Surrogate-model predictions for possibly hypothetical materials (not simulated directly).

Q: What does ML-r2SCAN+rVV10 give for CuZn(110) on LaAlO3(10−14) (rhombohedral perovskite structure) (remark: this method failed a lab check)?
A: The work of separation (WoS) is 0.96 J/m^2.